| crystal | symmetry | theory | highest plasma frequency [eV] |
|---|---|---|---|
| orthorhombic YGa3NiRhN | Cmm2, no. 35 | ML-r2SCAN meta-GGA | 4.64 |
| Zr2Fe3Ge | P63/mmc | ML-r2SCAN meta-GGA | 3.05 |
| hexagonal TmCrSn | P-62m, no. 189 | ML-r2SCAN meta-GGA | 2.53 |
| hexagonal BaPd6Pb2 | P-62m, no. 189 | ML-r2SCAN meta-GGA | 4.01 |
| SrAu3Al7 | P1 | ML-r2SCAN meta-GGA | 4.96 |
| Rh3In4 | R-3 | ML-r2SCAN meta-GGA | 4.15 |
| trigonal NiTeS | P3m1, no. 156 | ML-r2SCAN+rVV10 | 4.84 |
| PbFe2Al8 | Pbam | ML-r2SCAN meta-GGA | 2.62 |